Surrogate-model predictions

A pair made of Hf-site Na and Hf-site Ti in polar orthorhombic hafnia (Pca21, orthorhombic) was studied in ML-HSE06 (remark: shallow levels aren't counted), where its transition level (3−/4−) above Ev equals 4.46 eV.